Neural-network predictions for possibly hypothetical materials.

Crystal, Space group, Theory, Linear birefringence
AgMg2InS4, I-42m, ML-r²SCAN, 0.034
BaEr2Si3O10, P21/m, "ML-r2SCAN0, of the electrons alone, at long wavelengths", 0.029
Ba2Ni3Te3O14, P21/c, ML-HSE06, 0.067
Sr4NiO6, R-3c, ML-r2SCAN+U, 0.034
tristrontium uranate, R-3, ML-HSE06, 0.030
Sr5TiB3BrO11, P21, ML-HSE06, 0.025
Li2VAsW2O12, P1, "ML-r2SCANh, of the electrons alone, at long wavelengths", 0.207
Na4Ge3TeP4, P-4m2, ML-r2SCAN and r2SCAN+rVV10, 0.516
Al2PN, P-3m1, "ML-r2SCANh, of the electrons alone, at long wavelengths", 0.067
IAl7N8, Cm, "ML-r2SCANh, of the electrons alone, at long wavelengths", 0.085
MgAs2O6, P-31m, ML-HSE06, 0.194
YbOH, R-3m, ML-r²SCAN, 0.040